A fitted model's guesses for materials that may not exist (not simulated directly)

We ran ML-hybrid DFT (HSE06) on the CaTaO3(01-12) surface (R-3, no. 148) (from the bulk band edges) and found that its ionization potential is 2.91 eV.
When the (100) surface of BaGaF5 (I-4) (from the bulk band edges) is calculated with ML-hybrid DFT (HSE06), the ionization potential is 10.62 eV.
When the LaWSbO6(001) surface (P212121, no. 19) (from the bulk band edges) is calculated with ML-DFT (r2SCAN), the ionization potential is 7.36 eV.
When the (0001) surface of InAlO3 (R-3) (from the bulk band edges) is calculated with ML-hybrid DFT (HSE06), the ionization potential is 6.88 eV.
We ran ML-hybrid DFT (HSE06) on the RbGaCr2O8(111) surface (C2/m, no. 12) (from the bulk band edges) and found that its ionization potential is 8.70 eV.
When the Y2Cu(SeO4)2(TeO3)2(100) surface (P-1, no. 2) (from the bulk band edges) is calculated with ML-hybrid DFT (HSE06), the ionization potential is 8.12 eV.
We ran ML-hybrid DFT (HSE06) on the MnNbF6(110) surface (P-1, no. 2) (from the bulk band edges) and found that its ionization potential is 6.00 eV.
We ran ML-hybrid DFT (HSE06) on the Ge2NiMoO6(100) surface (Fm-3m, no. 225) (from the bulk band edges) and found that its ionization potential is 5.94 eV.